Values estimated by a neural network for known or invented materials (not simulated directly)

- monoclinic Pd20Dy3P6 [Cm]: ML-r2SCAN, quasi-harmonic to first order αV/3 at 300 K (r2SCAN) 12.5 ×10⁻⁶ K⁻¹
- amorphous AlSiYON (19.2 at.% Al, 16.4 at.% Si, 3.5 at.% Y, 48.7 at.% O and 12.2 at.% N): ML-DFT-r2SCAN (remark: a learned potential made the glass) energy of formation (E_form) -2.67 eV atom⁻¹
- In5Fe3AuC3 [Imm2]: ML-DFT-r2SCAN average linear thermal expansion coefficient at 300 K 12.6 ×10⁻⁶ K⁻¹
- NpTe2S [Cmcm], (010) surface: an ML model of the study of adsorption in HSE06+D4 (starting from r2SCAN's structures) energy of adsorption of CO from the D4-corrected HSE06 hybrid functional -0.15 eV
- ZrW2N2 [Immm], neutral N vacancy, N-rich: ML-DFT-r2SCAN defect formation enthalpy ΔHf 2.24 eV
- cubic Sr2GeTe3 [Pm-3m]: ML-r2SCAN and r2SCAN+rVV10 εs 101
- Cu2Sb on top of Ge (110): ML-r2SCAN with HSE06 band edges (remark: this method failed a lab check) n-type Schottky barrier 0.59 eV
- monoclinic SnGaZnSb3 [Cc]: ML-DFT-HSE06 predicted band gap 0.54 eV
- a-SiO2/tantalum oxide/a-HfO2 heterostructure: ML-DFT-r2SCAN (remark: a learned potential made the glass; this method failed a lab check; the HfO2 is largely crystalline) threshold voltage shift -0.220 V
- FeWN [P4/nmm]: ML-DFT-r2SCAN predicted band gap 0.00 eV
- tetragonal PdIrBaGe2 [I-4m2]: ML-DFT-r2SCAN compression modulus 66 GPa
- monoclinic SiPCl [P21]: ML-r2SCAN and r2SCAN+rVV10 ε∞ 4.66
- triclinic C38H22Cl2N2O6Zn [P-1]: ML-r2SCAN+rVV10 effective mass of holes 10.1 m_0
- monoclinic AmFr3B2O6 [C2]: ML-DFT-r2SCAN effective mass of holes 13.4 m_0
- triclinic ZrAcSr3GeO9 [P-1]: ML-DFT-r2SCAN compression modulus 131 GPa
- monoclinic FeGa2N3O12 [C2], (10-1) face, from the bulk band edges: ML-r2SCAN+U valence band maximum below the vacuum level 8.25 eV
- rhombohedral Ti10La10LiKO36 [R3]: ML-DFT-r2SCAN effective mass of holes 3.8 m_0
- L12 In3Yb, (100) face: ML-DFT-r2SCAN work function Φ 3.94 eV
- tetragonal AlGa2Zn [P4/mmm], (101) face: ML-DFT-r2SCAN work function Φ 4.17 eV
- cubic InPtNb6 [Pm-3]: ML-DFT-r2SCAN compression modulus 188 GPa
- trigonal BSI [P321]: ML-optB86b-vdW formation energy per atom -0.26 eV atom⁻¹
- trigonal Pt2Zn21Ti4Sr3O36 [P3m1]: ML-r2SCAN+U (remark: without LO-TO splitting) highest Γ-point phonon frequency 748 cm-1
- cubic PdFe3 [Pm-3m], Fe_Pd + Pd_Fe antisite pair, charge: 0: ML-DFT-r2SCAN formation energy of a close antisite pair 0.14 eV
- triclinic Mg3Hf3As2N4 [P-1], (011) face, from the bulk band edges: ML-DFT-r2SCAN valence band maximum below the vacuum level 4.01 eV
- LiNbO3 [R-3]: ML-r2SCANh ε∞ 3.97
- hexagonal Pb3Hf6C4 [P63/mmc]: ML-DFT-PBEsol formation energy per atom -0.76 eV atom⁻¹
- orthorhombic Ta9Po5 [Aem2]: ML-DFT-r2SCAN shear modulus μ 22.9 GPa
- Gd3Ga5O12 (110) [Ia-3d] on top of CdCl2 (0001) [R-3m]: ML-r2SCAN+rVV10 with HSE06 band edges (remark: 4f levels left out) valence band step from CdCl2 to Gd3Ga5O12 1.83 eV
- amorphous S-As-Si (37 at.% As and 7 at.% Si, balance S): ML-DFT-r2SCAN (remark: a learned potential made the glass) static relative permittivity 8.1
- tetragonal RhBaK2O4 [I-4m2], (100) face: an ML model of the study of adsorption in HSE06+D4 (starting from r2SCAN's structures) energy of adsorption of CO from the D4-corrected HSE06 hybrid functional -1.25 eV
- Hg4Se3S [Pmn21], neutral Hg vacancy, Hg-rich: ML-r2SCAN+rVV10 defect formation enthalpy ΔHf 1.62 eV
- Pt2Si (112) [I4/mmm] grown on MnGa (001) [P4/mmm]: ML-r2SCAN+rVV10 (remark: this method failed a lab check) work of separation W_sep 3.72 J m-2